crystal	space group	functional	predicted E<sub>gap</sub> [eV]
monoclinic KHIBr	Pm	ML-HSE06	4.95
monoclinic Ag<sub>8</sub>Cu<sub>7</sub>InAl<sub>16</sub>S<sub>32</sub>	Cm	ML-HSE06	2.22
monoclinic AgGeVO<sub>5</sub>	C2/c	ML-HSE06	2.27
monoclinic Rb<sub>2</sub>LaSb<sub>4</sub>O<sub>12</sub>F	C2/m	ML-HSE06	3.62
monoclinic NaEuAs<sub>2</sub>O<sub>7</sub>	C2	ML-PBE0	4.42
monoclinic Na<sub>2</sub>Li<sub>4</sub>TaNbSi<sub>8</sub>O<sub>24</sub>	C2/c	ML-HSE06	5.54
tetragonal Mg<sub>4</sub>TeSe<sub>2</sub>S	I-42m	ML-HSE06	3.30
RuSe2	P63/m	ML-HSE06	1.10
monoclinic NaMnCrO<sub>4</sub>F	C2/c	ML-HSE06	2.11
orthorhombic Pb<sub>3</sub>GeO<sub>8</sub>	Immm	ML-HSE06	0.30
Cs2Na2ThSe4	C2/m	ML-HSE06	2.99
tetragonal Tl<sub>3</sub>Np<sub>2</sub>O<sub>7</sub>	I4/mmm	ML-HSE06	2.49